Surrogate-model predictions

[surrogate HSE06] monoclinic HfO2 (P21/c), In_Hf substitution paired with a Ni atom at an interstitial site: binding energy (positive if they attract) (In_Hf(-1) + Ni_i(+3) → In_Hf–Ni_i(+2)) = 1.13 eV